Learned estimates of DFT results for known or invented materials

Fe<sub>0.15</sub>W<sub>0.09</sub>Hf<sub>0.08</sub>C<sub>0.68</sub> glass (density 3.133 g/cm³) / ML-r²SCAN+rVV10 (remark: a learned potential made the glass) / per-atom formation energy: 0.5 eV atom⁻¹
Hf<sub>0.69</sub>La<sub>0.17</sub>Al<sub>0.14</sub>O<sub>1.85</sub> glass / ML-r²SCAN+rVV10 (remark: a learned potential made the glass) / per-atom formation energy: -3.7 eV atom⁻¹
magnesium silicon lutetium oxynitride glass (Si/(Mg+Si+Lu) = 0.19, Lu/(Mg+Si+Lu) = 0.07, N/(N+O) = 0.22) / ML-r²SCAN+rVV10 (remark: a learned potential made the glass) / per-atom formation energy: -2.6 eV atom⁻¹
Ge<sub>0.26</sub>Sb<sub>0.11</sub>Te<sub>0.18</sub>S<sub>0.45</sub> glass / ML-r²SCAN+rVV10 (remark: a learned potential made the glass) / per-atom formation energy: -0.2 eV atom⁻¹
amorphous Si66La16P11Ca7 oxide / ML-r²SCAN+rVV10 (remark: a learned potential made the glass) / per-atom formation energy: -3.1 eV atom⁻¹
In<sub>0.58</sub>Zn<sub>0.32</sub>Al<sub>0.07</sub>Ga<sub>0.03</sub>O<sub>1.34</sub> glass / ML-r²SCAN+rVV10 (remark: a learned potential made the glass) / per-atom formation energy: -1.8 eV atom⁻¹
P<sub>0.45</sub>Te<sub>0.55</sub> glass / ML-r²SCAN+rVV10 (remark: a learned potential made the glass) / per-atom formation energy: 0.2 eV atom⁻¹
carbon-hydrogen glass (55 at.% C and 45 at.% H, density 1.895 g/cm³) / ML-r²SCAN+rVV10 (remark: a learned potential made the glass) / per-atom formation energy: 0.1 eV atom⁻¹
Ag<sub>0.09</sub>Ge<sub>0.11</sub>Sb<sub>0.2</sub>Se<sub>0.6</sub> glass / ML-r²SCAN+rVV10 (remark: a learned potential made the glass) / per-atom formation energy: -0.2 eV atom⁻¹
amorphous Zn92Si8 oxide / ML-r²SCAN+rVV10 (remark: a learned potential made the glass) / per-atom formation energy: -1.7 eV atom⁻¹
amorphous Hf53Si23Zr18Al6 oxide / ML-r²SCAN+rVV10 (remark: a learned potential made the glass) / per-atom formation energy: -3.5 eV atom⁻¹
Zr<sub>0.35</sub>Ge<sub>0.27</sub>Te<sub>0.38</sub> glass / ML-r²SCAN+rVV10 (remark: a learned potential made the glass) / per-atom formation energy: -0.5 eV atom⁻¹